Calculated results with some random noise added

beta-trisilicon tetranitride, (C_N + Mg_Si) complex | approximate HSE06 (remark: C_N–Mg_Si can rearrange into a lower defect) | Eb (energy cost of separating the pair) for (C_N-Mg_Si)⁻³ from C_N⁻¹ + Mg_Si⁻²: -2.73 eV
monoclinic hafnium dioxide in P2₁/c, #14, (Sn_Hf + Ti_Hf) complex | approximate HSE06 | Eb (energy cost of separating the pair) for (Sn_Hf-Ti_Hf)⁻¹ from Sn_Hf⁰ + Ti_Hf⁻¹: -0.33 eV
rhombohedral LaAlO3 in R-3c, Si on Al's site next to interstitial H | approximate HSE06 (remark: Si_Al–H_i(+2) is lower with its parts further apart) | Eb (energy cost of separating the pair) for (Si_Al-Hᵢ)⁺² from Si_Al⁺¹ + Hᵢ⁺¹: -0.19 eV
4H-carborundum, (B_C + N_C) complex | approximate HSE06 | donor level (0/+1) above Ev: 0.39 eV
monoclinic zirconium oxide in P2₁/c, #14, (Ga_Zr + Fᵢ) complex | approximate HSE06 | transition level (-2/0) above Ev: 1.99 eV
indium(III) phosphide, (Be_In + Mg_In) complex | approximate HSE06 | Eb (energy cost of separating the pair) for EF at midgap: -0.31 eV
gallium(III) nitride, (Be_Ga + Mg_Ga) complex | approximate HSE06 | double acceptor level (-2/-1) above Ev: 0.73 eV
zinc(II) oxide, (Ag_Zn + V_Zn) complex | approximate HSE06 | double acceptor level (-2/-1) above Ev: 1.47 eV
hexagonal lanthanum(III) oxide, (V_O + Hᵢ) complex | approximate HSE06 | triple acceptor level (-3/-2) above Ev: 5.1 eV
silicon dioxide in P3₂21, #154, vanadium interstitial migration, α-quartz, charge state +2, unpaired electrons: 3 | approximate r²SCAN | ΔEm ([0 0 1] direction): 0.8 eV
sapphire (aluminium oxide), (C_O + F_O) complex | approximate HSE06 | double donor level (+1/+2) below Ec: 5.71 eV
bixbyite indium sesquioxide, (N_O + V_O) complex | approximate HSE06 | Eb (energy cost of separating the pair) for neutral defects: 1.9 eV
hexagonal boron nitride, (B_N + O_N) complex | approximate HSE06 | donor level (0/+1) above Ev: 1.79 eV
GaSb in F-43m, Be migration by the interstitial mechanism, zinc-blende, charge +2 | approximate r²SCAN (remark: r2SCAN's barrier changed by +0.40 eV from the smaller supercell to the larger, so it may not be converged in the cell's size) | ΔEm for 3D migration: 0.24 eV
gallia in C2/m, #12, Mo interstitial migration, β-phase, charge state +2, unpaired electrons: 2 | approximate HSE06 (remark: In r2SCAN a form with the displaced host atom further from the guest, or the host further rearranged, lies up to 0.3 eV below the lowest compact form) | ΔEm ([0 1 0] direction): 1.05 eV
aluminium arsenide, (V_As + Hᵢ) complex | approximate HSE06 | Eb (energy cost of separating the pair) for (V_As-Hᵢ)⁻² from V_As⁻¹ + Hᵢ⁻¹: 1.29 eV
beryllia in P6₃mc, #186, S interstitial migration, wurtzite, charge state +2 | approximate r²SCAN | ΔEm ([1 1 0] direction): 0.28 eV
hafnium zirconate in Pc, #7, (N_O + Ti_Hf) complex, modeled as an ordered alloy | approximate HSE06 | triple acceptor level (-3/-2) above Ev: 5.41 eV
gallium(III) arsenide, (Be_Ga + Liᵢ) complex | approximate HSE06 | Eb (energy cost of separating the pair) for neutral defects: 1.56 eV
GeO2 in P42/mnm, Cu migration by the interstitial mechanism, rutile, charge +1 | approximate HSE06 | ΔEm ([0 0 1] direction): 0.07 eV
C in Fd-3m, Sn on C's site next to interstitial H | approximate HSE06 | Eb (energy cost of separating the pair) for neutral defects: -0.83 eV
tungsten disulphide in P6₃/mmc, #194, P interstitial migration, bulk 2H, charge state -1 | approximate r²SCAN | barrier to migration along the (0 0 1) plane: 2.09 eV
bixbyite scandium(III) oxide, (Si_Sc + Zr_Sc) complex | approximate HSE06 | donor level (0/+1) above Ev: 5.09 eV
2H-tungsten(IV) selenide in P6₃/mmc, #194, (N_Se + Hᵢ) complex | approximate HSE06 | Eb (energy cost of separating the pair) for EF at midgap: 2.35 eV